{"formula": "CaMn3O8", "sg": "C2/m", "xc": "ML-HSE06", "maximum atomic magnetic moment μ_max [Bohr magnetons]": 2.62}
{"formula": "Li12Mg6UCr3Sb4O28", "sg": "P-1", "xc": "ML-r2SCAN+U", "maximum atomic magnetic moment μ_max [Bohr magnetons]": 2.62}
{"formula": "Be2Mn2O7", "sg": "Fd-3m", "xc": "ML-SCAN", "maximum atomic magnetic moment μ_max [Bohr magnetons]": 2.27}
{"formula": "Al14RuO24", "sg": "I-4", "xc": "ML-r2SCAN", "maximum atomic magnetic moment μ_max [Bohr magnetons]": 1.07}